Values estimated by a neural network for possibly hypothetical materials:

Compound  Symmetry  Theory  Remark  Result
SiBN:H glass (63 at.% Si, 10 at.% B, 6 at.% N and 21 at.% H, density 2.510 g/cm³)  -  ML-r2SCAN+rVV10  a learned potential made the glass  Young's modulus 131 GPa
BaAu2SiS4  I222  ML-r2SCAN+rVV10  -  hole mass 0.48 m_e